Within ML-r²SCAN+rVV10, a CuS(0001)/BeO(11-20) stack (remark: this method failed a lab check) is found to have a work of separation (WoS) of 0.5 J m-2.
Within ML-r²SCAN+rVV10, a cubic CdSe(110)/CuAlS₂(110) stack (remark: this method failed a lab check) is found to have a work of separation (WoS) of 0.4 J m-2.
P63/mmc C(0001) on P-3m1 BaMg2As2(0001), fit 2 was studied in ML-r²SCAN+rVV10 (remark: this method failed a lab check), where its work of separation (WoS) equals 0.4 J m-2.
a ScSi(111)/InN(11-20) stack was studied in ML-r²SCAN+rVV10 (remark: this method failed a lab check), where its work of separation (WoS) equals 2.2 J m-2.
a KLaTe₂(01-12)/BaSiO₃(001) stack was studied in ML-r²SCAN+rVV10 (remark: this method failed a lab check), where its work of separation (WoS) equals 0.5 J m-2.
P213 PdGa(111) on Im-3m Mo(100), fit 2 was studied in ML-r²SCAN+rVV10 (remark: this method failed a lab check), where its work of separation (WoS) equals 4.1 J m-2.
Within ML-r²SCAN+rVV10, a Cu(110)/CrSi₂(10-10) stack (remark: this method failed a lab check) is found to have a work of separation (WoS) of 3.5 J m-2.
C2/m NbAs2(20-1) on P63mc ZnO(10-10) was studied in ML-r²SCAN+rVV10 (remark: this method failed a lab check), where its work of separation (WoS) equals 1.2 J m-2.